{"formula": "Li₃Ga(BTe₃)₂", "sg": "P-1", "xc": "ML-r2SCAN", "remark": "without LO-TO splitting", "top optical phonon [cm⁻¹]": 676}
{"formula": "Cr₃Ti₂WO₁₆", "sg": "P-1", "xc": "ML-r2SCAN+rVV10", "remark": "without LO-TO splitting", "top optical phonon [cm⁻¹]": 1088}
{"formula": "BiSb₂PtClF₁₀", "sg": "P6₃/m", "xc": "ML-r2SCAN+rVV10", "remark": "without LO-TO splitting", "top optical phonon [cm⁻¹]": 604}
{"formula": "Ca4HfMg2VCu2Te10", "sg": "P21", "xc": "ML-PBE0", "remark": "without LO-TO splitting", "top optical phonon [cm⁻¹]": 262}
{"formula": "In₃CrF₆", "sg": "C2", "xc": "ML-r2SCAN+U", "remark": "without LO-TO splitting", "top optical phonon [cm⁻¹]": 506}
{"formula": "CsCaWReO₈", "sg": "P2/c", "xc": "ML-r2SCANh", "remark": "without LO-TO splitting", "top optical phonon [cm⁻¹]": 994}
{"formula": "CH₃KO₄S", "sg": "P2₁/c", "xc": "ML-r2SCAN+rVV10", "remark": "without LO-TO splitting", "top optical phonon [cm⁻¹]": 3258}
{"formula": "Ti₂NiCoSb₂", "sg": "P2₁/m", "xc": "ML-r2SCAN", "remark": "without LO-TO splitting", "top optical phonon [cm⁻¹]": 276}
{"formula": "Pt₂In₂O₇", "sg": "Fd-3m", "xc": "ML-r2SCAN", "remark": "without LO-TO splitting", "top optical phonon [cm⁻¹]": 742}
{"formula": "B₅H₅S₄O₆", "sg": "Pc", "xc": "ML-r2SCAN", "remark": "without LO-TO splitting", "top optical phonon [cm⁻¹]": 3373}
{"formula": "Ba₆Ca₅Ag₃Sb₇", "sg": "F-43m", "xc": "ML-r2SCAN+rVV10", "remark": "without LO-TO splitting", "top optical phonon [cm⁻¹]": 174}
{"formula": "CsYCoSe₃", "sg": "Cmcm", "xc": "ML-r2SCAN+rVV10", "remark": "without LO-TO splitting", "top optical phonon [cm⁻¹]": 246}